CuNi2Sb3Ru3 (space group I-4m2) was studied in ML-r²SCAN, where its plasma frequency equals 3.33 eV. Within ML-r²SCAN, a crystalline WAlC2 gate electrode on amorphous HfSiO4, with 7 interfacial O atoms per nm² (remark: a learned potential made the glass; this method failed a lab check) is found to have a Φm,eff of 4.38 eV. Within ML-r2SCAN with HSE06's shift, a-Si0.71K0.21B0.08O1.65 (remark: a learned potential made the glass; this method failed a lab check) is found to have a predicted Tauc optical gap of 6.68 eV. Within an ML model of a dielectric-dependent hybrid + SOC, BiAlO3/KxNa1−xNbO3 (x = 0.5), coherently strained to (001)-oriented SrTiO3 (remark: this method failed a lab check) is found to have an electron barrier from the first layer into the second layer of -0.16 eV. The (114) surface of Mo4O5 (space group I41/amd) was studied in ML-BEEF-vdW, on RPBE's structures, where its adsorption energy ΔE_ads of OH calculated with the BEEF-vdW functional equals -1.24 eV. Within ML-r2SCAN with HSE06's shift, a-Te0.54B0.28Ge0.14Al0.04O1.84 (remark: a learned potential made the glass; this method failed a lab check) is found to have a predicted Tauc optical gap of 3.83 eV. Within ML-DD-RSH-CAM, Se_F in IrF3 (space group R-3c) (remark: further charges may be stable) is found to have a (0/−1) defect level above the top of the valence band of 3.25 eV. Sr2Ir3Ge5 (space group Ibam) was studied in ML-r²SCAN, where its shear modulus equals 55 GPa. amorphous Fe0.58B0.27Zr0.15 alloy was studied in ML-r²SCAN (remark: a learned potential made the glass), where its formation energy relative to the pure elements equals -0.09 eV/atom. Within ML-r2SCAN+rVV10, orthorhombic Sc2Te3(001) covered by orthorhombic PtO2(110) (remark: this method failed a lab check) is found to have a separation work of 1.85 J/m². Within ML-RPBE, the (001) facet of Zr2AgCd (space group P4mm) is found to have a RPBE-calculated adsorption energy E_ads for CH3 of 1.01 eV. In2TaO5 (space group Cmmm) was studied in ML-r²SCAN, where its predicted energy gap equals 0.00 eV. Within ML-GGA-PBEsol, CeNa4Al (space group P1) is found to have a shear modulus of 6.5 GPa. Pnma GeS(100) on P63/mmc AgCoO2(10-10) was studied in ML-r2SCAN+rVV10 with HSE06 band edges, where its hole barrier from the film into the substrate equals 1.15 eV. Mg2IrO4 (space group Cmmm) was studied in ML-r²SCAN (remark: without LO-TO splitting), where its ω_max(Γ) equals 649 cm^-1. P-3m1 SnS2(0001) on Fm-3m Cu(111) was studied in ML-r2SCAN+rVV10 (remark: this method failed a lab check), where its separation work equals 1.53 J/m². Interstitial Al (Al_i) diffusion in Nb2AlC (space group P63/mmc) (path: the easiest) was studied in ML-r2SCAN on a learned potential's paths, where its activation barrier for hopping equals 0.20 eV. Within ML-r²SCAN, the (110) surface of Lu2SCl4 (space group P-1) is found to have an E_surf of 0.15 J/m². Na4Bi3AlO8 (space group P1) was studied in ML-r2SCAN+U, where its conduction-band effective mass equals 0.70 m₀. Within ML-r²SCAN, the (20-1) facet of La8NiAu2 (space group C2/m) is found to have a vacuum work function of 2.82 eV. Within ML-r2SCAN+rVV10, hexagonal Ta2GaC(0001) covered by cubic CaSe(100) (remark: this method failed a lab check) is found to have a separation work of 1.67 J/m². CaMgAl4Si2F24 (space group P-1) was studied in ML-r²SCAN, where its bulk modulus B equals 41.1 GPa. InSe(0001) (P-6m2) covered by orthorhombic HfSi(210) was studied in ML-r2SCAN+rVV10 (remark: this method failed a lab check), where its separation work equals 0.54 J/m². Within ML-r2SCAN on a learned potential's paths, interstitial Se (Se_i) diffusion in Mg4TeSe3 (space group R3m) (path: the easiest) is found to have an activation barrier for hopping of 0.49 eV. Within ML-HSE, CaZnTe2 (space group P3121) is found to have a predicted energy gap of 2.29 eV. The (110) facet of K3Tl3Bi2 (space group Cmcm) was studied in ML-r2SCAN+rVV10, where its E_surf equals 0.35 J/m². Within ML-DFT-LDA, CrGe2 (space group I4/mmm) is found to have a bulk modulus B of 171 GPa. Within ML-r2SCAN+rVV10 with HSE06 band edges, Pd(001) deposited on AlN(11−20) is found to have an n-type Schottky barrier of 3.46 eV. The (0001) facet of CaMg2Sb2 (space group P-3m1) (from the bulk band edges) was studied in ML-r²SCAN, where its VBM depth below vacuum equals 3.74 eV. Li2MgF4 (space group Pbam) was studied in ML-r2SCAN+rVV10, where its conduction-band effective mass equals 0.64 m₀. Within ML-r²SCAN, MgNiPt2 (space group I4/mmm) is found to have a shear modulus of 79 GPa. PdCo16Ta7O40 (space group P-1) was studied in ML-r2SCAN+U, where its bulk modulus B equals 197 GPa.